Approximate values: calculated results with some random noise added.

For the Be_Ga–Si_Sb complex in gallium(III) antimonide-I, the approximate HSE06 hybrid DFT binding energy (positive if they attract) (between neutral defects) is -0.6 eV.
For the C_Si–C_Si complex in β-trisilicon tetranitride (P63/m), approximate HSE06 hybrid DFT gives the metastable transition level below conduction band (-1/-2) as 3.09 eV.
For the electron barrier from the lower sheet into the upper for a vertical MoxW1−xSe2 (x = 0.25)/WTeS heterostructure of monolayers, the approximate r²SCAN+rVV10 with HSE06 band edges value is about 1.02 eV.
In the case of antimony replacing silicon at site 1 (surrounded by 2 Ge and 2 Si) in atomic layer 3 of sample 16 of an amorphous Ti0.50(Si,Ge)0.50 contact on Si0.5Ge0.5, the segregation energy from the bulk from approximate r²SCAN (VASP, relaxed) is -1.35 eV.
The approximate HSE06 hybrid DFT result for the transition level below conduction band (-3/-4) of the Si_Hf–Ti_Hf complex in zircon-type hafnium(IV) silicate (remark: Si_Hf–Ti_Hf(-4) may not be converged) is 0.16 eV.
Next is Pm-3m BaNbO3(111) on P63mc GaN(11-20) (remark: this method failed a lab check: a barrier's change between two metals on one substrate), where approximate r²SCAN+rVV10 with HSE06 band edges puts the electron barrier at about 0.94 eV.
Approximate r²SCAN with HSE06 band edges predicts the hole barrier for TiGe2 on a BAs(001) substrate (remark: this method failed a lab check: a barrier's change between two contacts on one III–V crystal; this method failed a lab check: a barrier's change between two nitrides or other such compounds on Si or Ge) to be about 0.80 eV.
Question: For La in Al at 400 K, what is the free energy of segregation to grain boundaries in approximate r2SCAN meta-GGA? Answer: -1.59 eV.
Q: What is the approximate HSE06 hybrid DFT binding energy (positive if they attract) (between neutral defects) for the P_Se–Re_W complex in 2H-tungsten(IV) selenide (remark: the donor level of Re_W is probably too deep)? A: about 1.40 eV.
The binding energy (positive if they attract) (N_S(0) + Nb_W(-1) → N_S–Nb_W(-1)) for the N_S–Nb_W complex in 2H-tungsten(IV) sulfide, according to approximate HSE06 hybrid DFT, is -0.3 eV.
The entry for the InAs/GaSb(001) heterostructure with an interfacial Sb atom replaced by P (1.33×10¹⁴ per cm²) records the approximate HSE06 hybrid DFT energy relative to the main interface site (in place of Sb, in the first atomic layer of GaSb) as 0.02 eV.
